Surrogate-model predictions

- P6₃mc CdBr₂(0001)/Fd-3m Ge(111) stack: ML-r²SCAN+rVV10 ideal work of separation (W_sep) 0.35 J m⁻²
- I4/mmm WSi2(001) on I4/mcm Mo5Si3(100): ML-r²SCAN+rVV10 ideal work of separation (W_sep) 4.33 J m⁻²
- Pnma Na₂S₅(011)/Fm-3m Ar(110) stack: ML-r²SCAN+rVV10 ideal work of separation (W_sep) 0.12 J m⁻²
- Cmcm CaAg(001) on Fm-3m Pt(111): ML-r²SCAN+rVV10 ideal work of separation (W_sep) 3.3 J m⁻²
- P6/mmm ZrB2(10-11) on P63/mmc Nb4AlC3(0001): ML-r²SCAN+rVV10 ideal work of separation (W_sep) 4.24 J m⁻²
- P-42₁m BaSe₃(101)/I4/mmm Sr₄As₂O(101) stack: ML-r²SCAN+rVV10 ideal work of separation (W_sep) 0.99 J m⁻²
- Fm-3m TbAs(100)/P6₃/mmc WSe₂(0001) stack: ML-r²SCAN+rVV10 (remark: this method failed a lab check: work of separation) ideal work of separation (W_sep) 0.37 J m⁻²
- Pm-3m NdHg(111) on I4/mmm WSi2(110): ML-r²SCAN+rVV10 ideal work of separation (W_sep) 2.61 J m⁻²
- P6₃/mmc Co(10-10)/I4/mmm TiAl₃(101) stack: ML-r²SCAN+rVV10 ideal work of separation (W_sep) 3.75 J m⁻²
- Fd-3m LuRh₂(110)/Fm-3m Rh(100) stack: ML-r²SCAN+rVV10 ideal work of separation (W_sep) 4.18 J m⁻²
- P6/mmm YGa₂(11-20)/Cmcm TiSi₂(010) stack: ML-r²SCAN+rVV10 ideal work of separation (W_sep) 2.81 J m⁻²
- Fe(110) on N-ended Ti3AlN(001) (antiperovskite structure): ML-r²SCAN+rVV10 (remark: this method has passed no lab check, and failed one on pairs that react) separation work 3.67 J m⁻²
- I4/mmm Y2BiO2(101) on P42/nmc Nb4O5(100): ML-r²SCAN+rVV10 ideal work of separation (W_sep) 2.47 J m⁻²
- C2/m TiO(20-1)/Immm V₃B₄(001) stack: ML-r²SCAN+rVV10 ideal work of separation (W_sep) 5.55 J m⁻²
- Fm-3m Cu(110)/Ama2 Sr₂SnS₄(100) stack: ML-r²SCAN+rVV10 (remark: this method failed a lab check: work of separation) ideal work of separation (W_sep) 1.02 J m⁻²
- P-62m Pd₂Ge(10-10)/Pnma Pt₂Ge₃(201) stack: ML-r²SCAN+rVV10 ideal work of separation (W_sep) 2.52 J m⁻²
- P6₃/mcm Y₅Si₃(10-10)/Pm-3m YZn(110) stack: ML-r²SCAN+rVV10 ideal work of separation (W_sep) 2.51 J m⁻²
- Cmcm TaB(010)/P-6m2 WC(10-10) stack: ML-r²SCAN+rVV10 ideal work of separation (W_sep) 5.73 J m⁻²
- P4/mmm CoPt(001)/R-3m Sr₃P₂O₈(01-15) stack: ML-r²SCAN+rVV10 (remark: this method failed a lab check: work of separation) ideal work of separation (W_sep) 1.13 J m⁻²
- I4/mcm Co2B(101) on I4/m Ga2Te5(101): ML-r²SCAN+rVV10 (remark: this method failed a lab check: work of separation) ideal work of separation (W_sep) 2.14 J m⁻²
- P6/mmm MgB2(10-10) on Fm-3m Mg2Sn(111): ML-r²SCAN+rVV10 (remark: this method failed a lab check: work of separation) ideal work of separation (W_sep) 1.7 J m⁻²
- P2₁3 RhSi(100)/Fm-3m Co₂FeAl(111) stack: ML-r²SCAN+rVV10 ideal work of separation (W_sep) 3.98 J m⁻²
- Fd-3m LaPt₂(100)/Fm-3m Rh(110) stack: ML-r²SCAN+rVV10 ideal work of separation (W_sep) 3.81 J m⁻²
- C2/m Sb₂AsS₂(20-1)/F-43m GaP(110) stack: ML-r²SCAN+rVV10 ideal work of separation (W_sep) 0.42 J m⁻²